| crystal | space group | theory | electron effective mass along [001] [m₀] |
|---|---|---|---|
| K$_{2}$PbSnSe$_{4}$ | I$\bar{4}$2m | ML-r2SCAN+rVV10 | 0.44 |
| CaZnO$_{2}$ | P4$_{2}$/n | ML-r2SCAN meta-GGA | 0.40 |
| Rb$_{2}$AgAsSe$_{4}$ | Fddd | ML-r2SCAN+rVV10 | 1.31 |
| ThTi$_{4}$SnO$_{10}$ | Pc | ML-r2SCAN meta-GGA | 6.2 |
| Sr$_{4}$N$_{2}$Se | Cmcm | ML-r2SCAN meta-GGA | 0.35 |
| Rb2K2HgAs2 | R-3m | ML-r2SCAN+rVV10 | 0.230 |
| RbKAgCl$_{3}$ | P2$_{1}$/m | ML-r2SCAN+rVV10 | 0.56 |
| K6ZnSe4 | P63mc | ML-r2SCAN+rVV10 | 0.35 |